Machine-learning estimates, not calculations

CaCd$_2$Sb$_2$(0001) [P$\bar{3}$m1]/SiO$_2$(10$\bar{1}$0) [P3$_2$21] stack
functional: ML-predicted r2SCAN+rVV10
work of separation: 1.19 J/m²

Ibam V6Si5(110) on I4/m Hf5Te4(110)
functional: ML-predicted r2SCAN+rVV10
work of separation: 1.67 J/m²